{"compound": "Sc2S3", "space_group": "P-1, triclinic", "system": "phosphorus substituting for sulfur, in the growth regime where the defect forms most readily", "method": "ML-r²SCAN with HSE06 band edges", "remark": "further charges may be stable", "E_form at the VBM (q = 0) [eV]": 1.77}
{"compound": "CdSnSbP", "space_group": "Cc", "system": "S on P's site, in the growth that favours it most", "method": "ML-r²SCAN+rVV10 with HSE06 band edges", "remark": "further charges may be stable", "E_form at the VBM (q = 0) [eV]": 1.16}
{"compound": "AlP2", "space_group": "P321", "system": "Si on P's site, in the growth that favours it most", "method": "ML-r²SCAN with HSE06 band edges", "remark": "further charges may be stable", "E_form at the VBM (q = 0) [eV]": 1.60}
{"compound": "BaGe6N8", "space_group": "Imm2, orthorhombic", "system": "nitrogen monovacancy, in the growth regime where the defect forms most readily", "method": "ML-r²SCAN with HSE06 band edges", "remark": "further charges may be stable", "E_form at the VBM (q = 0) [eV]": 1.75}
{"compound": "RbLa9Ir4O24", "space_group": "Pm", "system": "La on Ir's site, in the growth that favours it most", "method": "ML-r²SCAN with HSE06 band edges", "remark": "further charges may be stable", "E_form at the VBM (q = 0) [eV]": 2.92}
{"compound": "AlNiP2Se6", "space_group": "R3, rhombohedral", "system": "nitrogen substituting for selenium, in the growth regime where the defect forms most readily", "method": "ML-r²SCAN+rVV10 with HSE06 band edges", "remark": "further charges may be stable", "E_form at the VBM (q = 0) [eV]": 2.55}
{"compound": "ordered BeTe0.75S0.25", "space_group": "P-4m2, tetragonal", "system": "aluminum substituting for beryllium, in the growth regime where the defect forms most readily", "method": "ML-r²SCAN with HSE06 band edges", "remark": "further charges may be stable", "E_form at the VBM (q = 0) [eV]": 1.64}
{"compound": "SnO2", "space_group": "P42/mnm", "system": "interstitial H, in the growth that favours it most", "method": "ML-r²SCAN with HSE06 band edges", "remark": "further charges may be stable", "E_form at the VBM (q = 0) [eV]": 0.89}